Note: every value here is a machine-learned estimate of the named method's result; none was calculated or measured. Some random noise has been added.

The entry for an extra F atom between lattice sites at the plane of contact between TaIr3 and Si(110) (remark: an idealized interface) records the estimated r2SCAN segregation energy (minimum dopant energy over interface sites minus its energy within the semiconductor) as about -2.4 eV.
Turning to substitutional Pt on the Ge site directly beside one Al atom in place of a host Ge atom in germanium (remark: all defects neutral), the estimated HSE06 pairwise binding energy amounts to about 0.20 eV.
Turning to the defect in Ge made by adding an interstitial C atom to a monovacancy with three P substituted in its first shell, the estimated HSE06 attachment energy (one extra neutral interstitial joining a neutral cluster, positive if bound) amounts to 2.38 eV.
For the nearest-neighbour configuration of a single Pd interstitial and Re occupying one Al site in zinc-blende AlAs, we find the estimated HSE06 association energy (energy released on pairing, with all species neutral) to be 0.7 eV.
Based on estimated HSE06, the defect-defect binding energy for monoclinic ZrO2 containing the Mo-on-Zr substitution and an extra vanadium atom between lattice sites as nearest neighbours (remark: all defects neutral) is estimated at 4.6 eV.
Modelling the first-neighbour pair formed by one B atom in place of a host Ga atom and an extra Cr atom between lattice sites in GaAs (F-43m) (remark: all defects neutral) with estimated HSE06, one finds that the binding energy is 0.9 eV.
The estimated r2SCAN number for the bulk-to-interface segregation energy of one Sc atom in an interstitial position at an interface site in the Re (hcp)/SiGe(001) stack (remark: an idealized interface) is -2.4 eV.
Next is As substituting for Se paired with an adsorbed Ru atom at nearest-neighbour distance in monolayer MoSe2, where estimated HSE06 puts the pair dissociation energy (energy needed to split the neutral pair into isolated neutral defects) at 1.4 eV.
Q: What is the estimated r2SCAN+rVV10 relaxed work of adhesion for Sb(0001) on TaN-ended Ta2N(-12-11) (ε-Fe2N structure) with an amount of H equivalent to 1.14 ML trapped beneath the film (remark: this method has passed no lab check, and failed one on pairs that react)? A: 0.7 J/m².
In estimated r2SCAN, the interface segregation energy associated with Ga on a host lattice site at the boundary between Si(111) and a film of LaSe (relaxed from COD 1539378) (remark: an idealized interface) is -1.2 eV.
With exchange and correlation described by estimated r2SCAN+rVV10, the interfacial work of separation (both surfaces relaxed, impurity retained by the one that binds it more strongly) for the Ca(111)/ScB2(10-11) (aluminium diboride structure) boundary decorated with S at 10.3 atoms per nm² (remark: this method has passed no lab check, and failed one on pairs that react) is 1.1 J/m2.
The defect-pair binding energy (all species neutral, positive for attraction) that estimated HSE06 assigns to interstitial H and a substitutional Al atom side by side in Ge is about 1.8 eV.
At the estimated HSE06 level, the capture energy (drop in energy on adding one neutral interstitial to the neutral cluster) for the Ti interstitial added to a vacant site bordered by two Bi in substitutional positions in germanium is about 1.97 eV.
The estimated HSE06 result for the interstitial trapping energy (energy before capture minus energy after, neutral charge states throughout) of silicon containing interstitial Mo attached to the ZnV cluster is 2.98 eV.
The estimated HSE06 value of the pair binding energy (energy of the isolated neutral defects minus that of the neutral pair) for substitutional Pd on the Mo site next to the Ni adatom in monolayer MoS2 is about 2.7 eV.
Next is one Pd atom in an interstitial position adjacent to the Al interstitial in CaF2, where estimated HSE06 puts the defect binding energy (pair and separate parts all uncharged, positive means bound) at about 0.8 eV.
